A fitted model's guesses for known or invented materials

crystal & space group & system & theory & remark & result \\
\hline
U$_3$Ba$_4$ZnO$_{12}$ & #229 & - & ML-r²SCAN+U & - & enthalpy of formation -3.32 eV per atom \\
amorphous Ta93Hf7 oxide & - & - & ML-r²SCAN with HSE06's shift & a learned potential made the glass; this method failed a lab check & estimated Tauc gap 4.67 eV \\
cubic BN (100)/cubic GaSb (111)A junction, fit 2 & - & - & ML-r²SCAN+rVV10 with HSE06 band edges & - & valence band offset ΔE$_v$ (positive if lower in the substrate) -2.59 eV \\
Pt$_2$Co$_3$La & #191 & - & ML-r²SCAN & - & enthalpy of formation -0.37 eV per atom \\
magnesium tetraphosphide (MgP$_4$) & #92 & (103) facet & ML-r²SCAN+rVV10 & - & IP 5.00 eV \\
MgAu/CdSe (0001) Schottky junction & - & - & ML-r²SCAN & - & interfacial energy γ -0.08 J m⁻² \\
ThCoTe$_4$ bilayer & - & - & ML-r²SCAN+rVV10 & this method failed a lab check & work of adhesion 0.381 J m⁻² \\
Ba5In2Sn5 & C2/m & (114) surface & ML-r²SCAN & - & WF 3.05 eV \\
Ir$_5$MoTi$_6$ & #65 & - & ML-r²SCAN & - & enthalpy of formation -0.87 eV per atom \\
CaMnS$_2$O$_8$ & #119 & - & ML-r²SCAN+U and HSE06 & - & optical dielectric constant 2.68 \\
PbZrO$_3$/SrHfO$_3$ on KNbO$_3$(001) & - & - & an ML model of a dielectric-dependent hybrid+SOC & this method failed a lab check & conduction band offset ΔE$_c$ (positive if lower in the first layer) 1.98 eV \\
lithium arsenate (Li$_3$AsO$_4$) & #121 & (001) facet & ML-r²SCAN & - & IP 6.41 eV \\
zircon-structured YVO$_4$ (100)/Ir (111) interface & - & - & ML-r²SCAN+rVV10 & this method failed a lab check & interfacial work of separation 0.88 J m⁻² \\
AsTeO$_4$Br & #62 & - & ML-HSE06 & - & estimated band gap 4.12 eV \\
K$_{0.5}$Ag$_{0.5}$NbO$_3$/La$_{0.5}$Bi$_{0.5}$GaO$_3$ on SrTiO$_3$(001) & - & - & an ML model of a dielectric-dependent hybrid+SOC & this method failed a lab check & valence band offset ΔE$_v$ (positive if lower in the second layer) -0.18 eV \\
Zn$_2$SrSe$_2$ & #174 & Sr on the Zn site & ML-r²SCAN with HSE06 band edges & further charges may be stable & (+1/0) defect level above the top of the valence band 0.03 eV \\